Cd (0001) deposited on spinel-structured MgGa2O4 (001) was studied in ML-r²SCAN+rVV10 with HSE06 band edges, where its n-type barrier height equals 1.22 eV.

Ni (001) deposited on rock salt-structured BaO (001) was studied in ML-r²SCAN+rVV10 with HSE06 band edges, where its n-type barrier height equals 1.14 eV.

Sn (100) deposited on rutile-structured ZnF2 (110) was studied in ML-r²SCAN+rVV10 with HSE06 band edges, where its n-type barrier height equals 0.92 eV.

Ir (001) deposited on rhombohedral trifluoride-structured AlF3 (11−20) was studied in ML-r²SCAN+rVV10 with HSE06 band edges, where its n-type barrier height equals 2.74 eV.

RuAl (110) deposited on BaO-ended cubic perovskite-structured BaZrO3 (001) was studied in ML-r²SCAN+rVV10 with HSE06 band edges, where its n-type barrier height equals 1.66 eV.

Au (001) deposited on rock salt-structured ScN (001) was studied in ML-r²SCAN+rVV10 with HSE06 band edges, where its n-type barrier height equals 0.15 eV.

Within ML-r²SCAN+rVV10 with HSE06 band edges, Os(0001) on LaOCl(001) (matlockite structure) is found to have an n-type barrier height of 2.03 eV.

Within ML-r²SCAN+rVV10 with HSE06 band edges, Al3Sc(111) on La2SiO5(−101) (X1 oxyorthosilicate structure) is found to have an n-type barrier height of 2.14 eV.

Within ML-r²SCAN+rVV10 with HSE06 band edges, Cu (001) deposited on matlockite-structured LaOBr (001) is found to have an n-type barrier height of 1.31 eV.

Cu3Au(111) on GeO2(110) (rutile structure) was studied in ML-r²SCAN+rVV10 with HSE06 band edges, where its n-type barrier height equals 0.58 eV.

Within ML-r²SCAN+rVV10 with HSE06 band edges, Co (0001) deposited on thortveitite-structured Y2Si2O7 (110) is found to have an n-type barrier height of 2.48 eV.

Within ML-r²SCAN+rVV10 with HSE06 band edges, Fe (110) deposited on Zr-ended orthorhombic perovskite-structured SrZrO3 (010) is found to have an n-type barrier height of 1.78 eV.

Ag (111) deposited on lithium niobate-structured LiNbO3 (11−20) was studied in ML-r²SCAN+rVV10 with HSE06 band edges, where its n-type barrier height equals 0.77 eV.

Within ML-r²SCAN+rVV10 with HSE06 band edges, Os (0001) deposited on rhombohedral trifluoride-structured AlF3 (11−20) is found to have an n-type barrier height of 2.42 eV.

Ag (111) deposited on BaO-ended cubic perovskite-structured BaZrO3 (001) was studied in ML-r²SCAN+rVV10 with HSE06 band edges, where its n-type barrier height equals 2.46 eV.

Within ML-r²SCAN+rVV10 with HSE06 band edges, CoAl (110) deposited on monazite-structured LaPO4 (001) is found to have an n-type barrier height of 3.15 eV.

La (111) deposited on rhombohedral perovskite-structured LaAlO3 (10−14) was studied in ML-r²SCAN+rVV10 with HSE06 band edges, where its n-type barrier height equals 0.87 eV.

La (111) deposited on β-NaFeO2-structured LiGaO2 (010) was studied in ML-r²SCAN+rVV10 with HSE06 band edges, where its n-type barrier height equals 0.71 eV.

Cd(0001) on Si3N4(10−10) (α-silicon nitride structure) was studied in ML-r²SCAN+rVV10 with HSE06 band edges, where its n-type barrier height equals 3.93 eV.

Cu3Au (111) deposited on γ-LiAlO2-structured LiAlO2 (100) was studied in ML-r²SCAN+rVV10 with HSE06 band edges, where its n-type barrier height equals 2.71 eV.

Within ML-r²SCAN+rVV10 with HSE06 band edges, Ta (110) deposited on rock salt-structured CaO (001) is found to have an n-type barrier height of 1.22 eV.

Within ML-r²SCAN+rVV10 with HSE06 band edges, TiN (001) deposited on calcite-structured MgCO3 (10−14) is found to have an n-type barrier height of 1.39 eV.

Within ML-r²SCAN+rVV10 with HSE06 band edges, Cd (0001) deposited on fluorite-structured PbF2 (111) is found to have an n-type barrier height of 1.87 eV.

Within ML-r²SCAN+rVV10 with HSE06 band edges, Ir (001) deposited on trigonal boria-structured B2O3 (01−11) is found to have an n-type barrier height of 4.08 eV.